Surrogate-model predictions

## 2H-molybdenum(IV) sulfide [P63/mmc, #194], complex formed by magnesium at the molybdenum position and carbon at the sulfur position
ML-HSE results
remark: shallow levels aren't counted
charge-state transition level (-1/0) referenced to the VBM: 0.67 eV

## cubic yttrium(III) oxide [Ia-3, #206], complex formed by niobium at the yttrium position and lithium at the yttrium position
ML-estimated HSE results
remark: shallow levels aren't counted
charge-state transition level (-2/-1) referenced to the VBM: 4.7 eV

## bixbyite indium sesquioxide [Ia-3, #206], complex formed by hydrogen at an interstitial site and beryllium at an interstitial site
ML-HSE results
binding energy (isolated defects minus complex) for Fermi level at the host's own trapped hole's level: -0.59 eV

## α-aluminium oxide [R-3c, #167], complex formed by nickel at an interstitial site and zinc at the aluminum position
estimated HSE results
binding energy (isolated defects minus complex) for Zn_Al′ + Ni_i′ ⇌ (Zn_Al-Ni_i)′′: 0.14 eV

## gallium monoarsenide, complex formed by nickel at an interstitial site and boron at the gallium position
ML-estimated HSE results
binding energy (isolated defects minus complex) for neutral pair from neutral constituents: 0.17 eV

## 4H-carborundum [P63mc, #186], complex formed by lithium at the carbon position and gallium at the silicon position
estimated HSE results
remark: shallow levels aren't counted
charge-state transition level (+1/+2) referenced to the VBM: 0.16 eV

## monoclinic zirconium oxide, interstitial sodium (Na_i) diffusion, q = +1
surrogate r²SCAN results
migration barrier: 2.33 eV

## quartz (silicon(IV) oxide) [P3221, #154], complex formed by carbon at an interstitial site and aluminum at the silicon position
estimated HSE results
binding energy (isolated defects minus complex) for neutral pair from neutral constituents: 3.78 eV

## β-gallia [C2/m, #12], complex formed by sodium at an interstitial site and cobalt at an interstitial site
ML-predicted HSE results
binding energy (isolated defects minus complex) for n-type limit, E_F = E_c: -0.28 eV

## 2H-tungsten(IV) selenide [P63/mmc, #194], complex formed by antimony at the tungsten position and lanthanum at the tungsten position
ML-HSE results
remark: shallow levels aren't counted
charge-state transition level (-3/-2) referenced to the VBM: 1.32 eV

## polar orthorhombic hafnium dioxide [Pca21, #29], complex formed by strontium at the hafnium position and arsenic at the oxygen position
ML-predicted HSE results
remark: shallow levels aren't counted
charge-state transition level (-1/+1) referenced to the VBM: 2.58 eV

## ordered zinc-blende As2GaIn, interstitial cobalt (Co_i) diffusion, q = +3
ML-estimated r²SCAN results
migration barrier: 0.81 eV

## gallium monophosphide, complex formed by silicon at the phosphorus position and lanthanum at the gallium position
ML-HSE results
binding energy (isolated defects minus complex) for E_F = E_v + E_g/2: -0.16 eV

## disilicon dinitride oxide [Cmc21, #36], complex formed by niobium at the silicon position and carbon at the silicon position
ML-HSE results
binding energy (isolated defects minus complex) for C_Si′′ + Nb_Si′ ⇌ (C_Si-Nb_Si)′′′: -0.07 eV

## boron nitride [F-43m, #216], complex formed by hafnium at the boron position and hafnium at the boron position
surrogate HSE results
remark: shallow levels aren't counted
charge-state transition level (0/+1) referenced to the VBM: 4.09 eV

## gallium mononitride, interstitial selenium (Se_i) diffusion, q = +4
surrogate r²SCAN results
migration barrier: 1.57 eV

## LaAlO3 [R-3c], B migration by the interstitial mechanism, rhombohedral, charge +1
estimated r²SCAN results
migration barrier: 1.56 eV

## hafnium zirconate [Pc, #7], complex formed by silicon at the zirconium position and scandium at the zirconium position, compositionally ordered alloy
surrogate HSE results
remark: shallow levels aren't counted
charge-state transition level (-3/-2) referenced to the VBM: 5.21 eV

## magnesium monoxide, complex formed by yttrium at the magnesium position and rhenium at the magnesium position
surrogate HSE results
remark: shallow levels aren't counted
charge-state transition level (+3/+4) referenced to the VBM: 1.63 eV

## diamond (carbon), complex formed by hydrogen at an interstitial site and iron at an interstitial site
surrogate HSE results
remark: shallow levels aren't counted
charge-state transition level (+1/+2) under the CBM: 5.26 eV

## gallium(III) antimonide, complex formed by sodium at an interstitial site and sodium at an interstitial site
ML-HSE results
remark: shallow levels aren't counted
charge-state transition level (0/+2) referenced to the VBM: 0.66 eV

## elemental silicon, complex formed by strontium on a lattice site and phosphorus on a lattice site
ML-HSE results
remark: shallow levels aren't counted
charge-state transition level (0/+1) referenced to the VBM: 0.5 eV

## hafnon (hafnium(IV) silicate), complex formed by yttrium at the silicon position and barium at the hafnium position
ML-predicted HSE results
remark: shallow levels aren't counted
charge-state transition level (0/+1) under the CBM: 6.35 eV

## aluminium nitride, complex formed by yttrium at the aluminum position and an aluminum-on-nitrogen antisite
ML-estimated HSE results
remark: shallow levels aren't counted
charge-state transition level (+4/+5) referenced to the VBM: 0.09 eV

## garnet Y3Al5O12, interstitial gallium (Ga_i) diffusion, q = +3
surrogate HSE results
migration barrier: 0.85 eV

## tungstenite (tungsten(IV) sulfide) [P63/mmc, #194], complex formed by hydrogen at an interstitial site and copper at an interstitial site
ML-predicted HSE results
binding energy (isolated defects minus complex) for Cu_i^{•} + H_i^{•} ⇌ (Cu_i-H_i)^{••}: -0.27 eV

## quartz-type germanium oxide, complex formed by copper at an interstitial site and sulfur at the oxygen position
ML-estimated HSE results
binding energy (isolated defects minus complex) for S_O^{•} + Cu_i^{•} ⇌ (S_O-Cu_i)^{••}: 0.03 eV

## Cu2O [Pn-3m], P on Cu's site next to S on O's site
ML-predicted HSE results
remark: shallow levels aren't counted
charge-state transition level (0/+1) referenced to the VBM: 1.05 eV

## α-beryllium monoxide, complex formed by selenium at the oxygen position and sulfur at the oxygen position
ML-estimated HSE results
remark: shallow levels aren't counted
charge-state transition level (0/+1) referenced to the VBM: 2.31 eV

## indium monophosphide, complex formed by hafnium at the indium position and chlorine at the phosphorus position
ML-predicted HSE results
binding energy (isolated defects minus complex) for neutral pair from neutral constituents: 0.27 eV

## diamond-cubic Ge [Fd-3m], Cr on Ge's site next to In on Ge's site
ML-estimated HSE results
remark: shallow levels aren't counted
charge-state transition level (-1/0) under the CBM: 0.63 eV

## orthorhombic yttrium(III) fluoride, interstitial tungsten (W_i) diffusion, q = +4
estimated r²SCAN results
migration barrier: 2.08 eV